README: all listed values are machine-learned estimates of what the stated method would give and should not be cited as calculations or measurements. Some random noise has been added.

The entry for an O-site vacancy neighboring a Cr substitutional on La in hexagonal La$_2$O$_3$ (P$\bar{3}$m1) records the estimated HSE06 E$_b$ (neutral pair from neutral constituents, isolated defects minus complex) as 0.2 eV.
Estimated HSE06 predicts the binding energy for neutral pair from neutral constituents (energy cost of separating the pair) for Ba on W's site next to interstitial Sc in 2H-WS2 (P63/mmc) to be 1.8 eV.
With the estimated HSE06 functional, the complex binding energy (neutral defects, positive = bound) for a defect pair of a substitutional sulfur impurity at the oxygen site and an interstitial platinum atom in alpha-quartz SiO2 works out to 0.9 eV.
Applied to the (B_Ga–Au_i) defect complex in cubic gallium arsenide, estimated HSE06 gives the E_bind (isolated defects minus complex) for neutral defects as about 1.0 eV.
This section concerns Ni on Al's site next to interstitial Zn in wurtzite AlN (P63mc), whose pairing energy (energy cost of separating the pair) for neutral pair from neutral constituents in estimated HSE06 is 3.2 eV.
